Neural-network predictions for real and hypothetical materials (not calculations):

| Formula | Theory | Density [g/cm³] |
|---|---|---|
| amorphous Ge–Si–Sb–Te–S (32 at.% Ge, 4 at.% Si, 7 at.% Sb, 44 at.% Te and 13 at.% S) | an ML model of a learned potential | 4.92 |
| amorphous Ge–Sb–Se–S (22 at.% Ge, 8 at.% Sb, 54 at.% Se and 16 at.% S) | an ML model of a learned potential | 3.88 |
| amorphous SiTaAlOx (Si:Ta:Al = 66:26:8) | an ML model of a learned potential | 3.45 |
| amorphous Si97Ti3 oxide | an ML model of a learned potential | 2.16 |
| amorphous Sb54Al32Sr14 oxide | an ML model of a learned potential | 4.15 |
| amorphous Ge–Sb–S (8 at.% Ge, 8 at.% Sb and 84 at.% S) | an ML model of a learned potential | 2.49 |
| amorphous Ge–Sb–S (29 at.% Ge, 6 at.% Sb and 65 at.% S) | an ML model of a learned potential | 2.73 |
| amorphous Si–As–Se–S (14 at.% Si, 6 at.% As, 66 at.% Se and 14 at.% S) | an ML model of a learned potential | 3.38 |
| amorphous SiAlLaOx (Si:Al:La = 53:31:16) | an ML model of a learned potential | 3.10 |
| amorphous Si–As–Te (10 at.% Si, 43 at.% As and 47 at.% Te) | an ML model of a learned potential | 4.95 |
| amorphous TaAlYOx (Ta:Al:Y = 48:38:14) | an ML model of a learned potential | 5.79 |
| amorphous Ge–Sb–Se (6 at.% Ge, 21 at.% Sb and 73 at.% Se) | an ML model of a learned potential | 4.78 |
| amorphous Sb43Mg29Sr28 oxide | an ML model of a learned potential | 4.28 |
| amorphous SiScOx (Si:Sc = 70:30) | an ML model of a learned potential | 2.56 |
| amorphous AlSiTaOx (Al:Si:Ta = 41:31:28) | an ML model of a learned potential | 3.97 |
| amorphous SiSrAlOx (Si:Sr:Al = 60:24:16) | an ML model of a learned potential | 2.91 |
| amorphous Ga13Si11S61Se15 | an ML model of a learned potential | 2.55 |
| amorphous Ge–Sb–Te–Se (17 at.% Ge, 8 at.% Sb, 33 at.% Te and 42 at.% Se) | an ML model of a learned potential | 4.81 |
| amorphous Al47Ta31La15As7 oxide | an ML model of a learned potential | 5.41 |
| amorphous SiMgTiTaOx (Si:Mg:Ti:Ta = 61:22:8:9) | an ML model of a learned potential | 2.96 |
| amorphous Si-Sc-O-N (cation ratio Si:Sc = 87:13, N/(N+O) = 0.32) | an ML model of a learned potential | 2.68 |
| amorphous SiLaYScOx (Si:La:Y:Sc = 62:17:14:7) | an ML model of a learned potential | 3.53 |
| amorphous Al-Si-La-O-N (cation ratio Al:Si:La = 62:34:4, N/(N+O) = 0.35) | an ML model of a learned potential | 3.10 |
| amorphous Si-Sr-Sc-O-N (cation ratio Si:Sr:Sc = 67:19:14, N/(N+O) = 0.39) | an ML model of a learned potential | 3.22 |